# A fitted model's guesses for real and hypothetical materials (not first-principles results)

tetragonal Sr₂PaTe (space group I4₁/amd) / ML-r²SCAN+rVV10 / reflectivity for light of wavelength 633 nm 41.6 %
Sc24Cu7Ni4Au (space group Cmmm) / ML-r²SCAN / bandwidth of hyperbolic dispersion 0.000 eV